Surrogate-model predictions for real and hypothetical materials:

Calculations on tetragonal MnCrTeO6 [P4_2nm] with ML-DFT-HSE06 yield a high-frequency polarizability α∞ of 13.6 Å³ per formula unit.

Calculations on Zr6P2O [C2/m] with ML-DFT-r2SCAN yield a longitudinal sound velocity vL of 6.20 km/s.

Calculations on monoclinic Ca7Ge2TaN9 [P2_1/m] with ML-DFT-r2SCAN yield a C11 of 195 GPa.

With ML-DFT-r2SCAN, we obtain for monoclinic Ag2Sn4Ga [C2/m] a C12 of 46 GPa.

With ML-DFT-HSE06, we obtain for rhombohedral CoTiO3 [R3c] an estimated smallest direct gap of 3.64 eV.

Calculations on NiTh4N4 [I4/mmm] with ML-DFT-r2SCAN yield an electronic DOS g(EF) of 0.400 per eV per atom.

With ML-DFT-r2SCAN, we obtain for trigonal MgZn4Se5 [P3m1] (at 300 K) a percentage share of four-phonon interactions in the scattering of heat-conducting phonons of 16.1.

Calculations on Sm(OH)2Br [Pnma] (at 300 K) with ML-DFT-r2SCAN yield a percentage share of four-phonon interactions in the scattering of heat-conducting phonons of 14.1.

Calculations on tetragonal ZnCu3Ge9Ir [P4mm] with ML-DFT-r2SCAN yield an electronic DOS g(EF) of 0.286 per eV per atom.

Calculations on tetragonal Si3Sn [I4/mmm] with ML-DFT-r2SCAN yield a hyperbolic window width of 0.001 eV.

Calculations on sodium bromide (100) grown on dicalcium germanide (001) with ML-r2SCAN+rVV10 yield a shortest distance across the interface of 2.95 Å.

Calculations on monoclinic Al5Si [Cm] with ML-DFT-r2SCAN yield an Im ε_inter at ħω = 3 eV of 5.75.

With ML-r2SCAN+rVV10, we obtain for rhombohedral Ba4Na3Tl3S5O2 [R3] an energy separation to the next conduction band of 0.27 eV.

With ML-DFT-r2SCAN, we obtain for orthorhombic BaCo2Al3 [Cmcm] an ε″(633 nm) of 16.4.

With ML-r2SCAN+rVV10, we obtain for I4/mmm ZrH2(101) on P41212 TeO2(101) a shortest distance across the interface of 1.96 Å.

Calculations on Bi2Te2Se(0001) grown on rhombohedral germanium telluride (11-20), coincidence cell 2 with ML-r2SCAN+rVV10 yield a shortest distance across the interface of 3.50 Å.